Output of a DFT surrogate for possibly hypothetical materials:

At the ML-r²SCAN on a learned potential's paths level, S migration by the vacancy mechanism in SrRuS3 (R-3m) (path: the easiest) shows a migration barrier of 0.95 eV.
According to ML-r²SCAN+rVV10 on a learned potential's paths, V_{S} migration in orthorhombic S2 Te1 (Ama2) (path: the easiest) has a migration barrier of 0.57 eV.
At the ML-HSE06 on a learned potential's paths level, V_{Eu} migration in orthorhombic Eu4 Ge3 S14 Si4 (I222) (ion charge: 2, path: the easiest) shows a migration barrier of 1.44 eV.
According to ML-HSE06 on a learned potential's paths, V_{Na} migration in rhombohedral B2 Na2 O6 Sn1 (R-3) (ion charge: 2, path: the easiest) has a migration barrier of 0.61 eV.
At the ML-r²SCAN+rVV10 on a learned potential's paths level, V_{Sb} migration in trigonal Sb2 Se1 (P-3m1) (path: the easiest) shows a migration barrier of 0.92 eV.
At the ML-HSE06 on a learned potential's paths level, F interstitial migration in orthorhombic Ag1 Br2 Cs2 F2 (Cmce) (ion charge: -1, path: the easiest) shows a migration barrier of 0.36 eV.
At the ML-r²SCAN on a learned potential's paths level, Mg interstitial migration in triclinic Ac2 Mg5 S4 Se4 (P1) (ion charge: 2, path: the easiest) shows a migration barrier of 0.95 eV.
At the ML-r²SCAN on a learned potential's paths level, V_{Tc} migration in tetragonal lanthanum technetium silicide (LaTcSi) (P4/nmm) (path: the easiest) shows a migration barrier of 2.03 eV.
At the ML-r²SCAN on a learned potential's paths level, V_{Se} migration in hexagonal strontium indium aluminum selenide (Sr2InAlSe5) (P63/mmc) (ion charge: -2, path: the easiest) shows a migration barrier of 0.75 eV.
According to ML-HSE06 on a learned potential's paths, Cd migration by the vacancy mechanism in CdGa2SnAs4 (I-42m) (charge: 2, path: the easiest) has a migration barrier of 1.85 eV.
At the ML-r²SCAN on a learned potential's paths level, Au interstitial migration in orthorhombic Y4PdAu3 intermetallic (Pmm2) (path: the easiest) shows a migration barrier of 0.58 eV.
According to ML-HSE06 on a learned potential's paths, Ga migration by the interstitial mechanism in In4Ga4SbAs7 (P-1) (charge: 3, path: the easiest) has a migration barrier of 0.77 eV.
According to ML-r²SCAN on a learned potential's paths, V_{Ba} migration in tetragonal barium carbide (Ba3C4) (P4/mnc) (path: the easiest) has a migration barrier of 0.72 eV.
At the ML-r²SCAN on a learned potential's paths level, Ga interstitial migration in tetragonal iron gallium germanide (Fe2GaGe) (I4/mmm) (path: the easiest) shows a migration barrier of 0.33 eV.
At the ML-r²SCAN+U on a learned potential's paths level, V_{Ca} migration in cubic calcium nickel molybdenum oxide (Ca2NiMoO6) (Fm-3m) (ion charge: 2, path: the easiest) shows a migration barrier of 2.25 eV.
At the ML-r²SCAN+rVV10 on a learned potential's paths level, V_{Hf} migration in monoclinic copper indium hafnium selenide (Cu2In2Hf3Se8) (C2/m) (ion charge: 2, path: the easiest) shows a migration barrier of 1.53 eV.
At the ML-r²SCAN on a learned potential's paths level, V_{O} migration in rhombohedral O10 P4 (R3) (ion charge: 2, path: the easiest) shows a migration barrier of 0.81 eV.
At the ML-HSE06 on a learned potential's paths level, Cl migration by the vacancy mechanism in Tl6TePt2Se4Cl8 (P4/mmm) (charge: -1, path: the easiest) shows a migration barrier of 0.51 eV.
According to ML-r²SCAN on a learned potential's paths, Zr interstitial migration in hexagonal zirconium antimonide (Zr3Sb) (P63/mmc) (path: the easiest) has a migration barrier of 0.46 eV.
At the ML-r²SCAN on a learned potential's paths level, V_{Bi} migration in rhombohedral bismuth iridium oxide (Bi6IrO12) (R-3) (ion charge: 3, path: the easiest) shows a migration barrier of 1.41 eV.
According to ML-r²SCAN on a learned potential's paths, V_{O} migration in cubic zinc zirconium oxide (Zn2Zr3O8) (P4332) (ion charge: -2, path: the easiest) has a migration barrier of 0.90 eV.
According to ML-r²SCAN on a learned potential's paths, Co migration by the vacancy mechanism in Co5Al3 (C2/c) (path: the easiest) has a migration barrier of 1.31 eV.
According to ML-r²SCAN on a learned potential's paths, Y migration by the vacancy mechanism in Y2CTe (P63/mmc) (path: the easiest) has a migration barrier of 1.84 eV.
At the ML-HSE06 on a learned potential's paths level, vanadium interstitial migration in monoclinic potassium vanadium oxide (KV2O5) (C2/m) (ion charge: 2, path: the easiest) shows a migration barrier of 1.06 eV.